Rough figures, taken from calculations and perturbed at random.

For a tantalum–carbon defect pair (Ta_Hf–C_O) in ordered Hf₀.₅Zr₀.₅O₂ (No. 7, ordered mixed crystal), we find the approximate r²SCAN E(d = 4.17 Å) − E(nearest pair) for q = -1 (lowest found) to be about 0.9 eV.
We report the approximate r²SCAN E(d = 4.42 Å) − E(nearest pair) for q = +2 (lowest found) for a fluorine–fluorine defect pair (F_O–F_O) in InGaZnO₄ (No. 10, ordered mixed crystal) as about 0.00 eV.
Property: E(d = 4.37 Å) − E(nearest pair) for q = +1 (lowest found); system: a titanium–gallium defect pair (Ti_Al–Ga_Al) in wurtzite AlN (No. 186); approximate r²SCAN value: -0.1 eV.
Question: For As on Ge's site next to Ga on Ge's site in diamond-cubic Ge (Fd-3m), what is the E(d = 4.71 Å) − E(nearest pair) for q = 0 (lowest found) in approximate r²SCAN? Answer: 0.19 eV.
With approximate r²SCAN, the E(d = 4.4 Å) − E(nearest pair) for q = -3 (lowest found) for C on O's site next to La on Zr's site in monoclinic ZrO2 (P21/c) is about -0.52 eV.
With approximate r²SCAN, the E(d = 3.61 Å) − E(nearest pair) for q = 0 (lowest found) for a titanium–silicon defect pair (Ti_Si–Si_C) in 4H-SiC (No. 186) is about 0.21 eV.
Note on a zirconium–strontium defect pair (Zr_La–Sr_La) in hexagonal La₂O₃ (No. 164): E(d = 5.45 Å) − E(nearest pair) for q = 0 (lowest found) with approximate r²SCAN is about -0.1 eV.
The approximate r²SCAN prediction for the E(d = 6.13 Å) − E(nearest pair) for q = -2 (lowest found) of Be on Ga's site next to Be on Ga's site in zinc-blende GaSb (F-43m) is about -0.3 eV.
Result for a vacancy–carbon defect pair (V_O–C_O) in monoclinic ZrO₂ (No. 14), approximate r²SCAN level, E(d = 4.64 Å) − E(nearest pair) for q = 0 (lowest found): about 0.9 eV.
For a system consisting of P on C's site next to S on C's site in C (Fd-3m) (remark: P_C–S_C(+3) may not be converged), the approximate r²SCAN E(d = 2.52 Å) − E(nearest pair) for q = +3 (lowest found) is -1.2 eV.
According to approximate r²SCAN, the E(d = 4.4 Å) − E(nearest pair) for q = -2 (lowest found) for a scandium–nitrogen defect pair (Sc_Zr–N_O) in m-ZrO₂ equals -0.26 eV.
The approximate r²SCAN prediction for the E(d = 4.16 Å) − E(nearest pair) for q = +2 (lowest found) of F on O's site next to F on O's site in ZrSiO4 (I41/amd) is -0.01 eV.
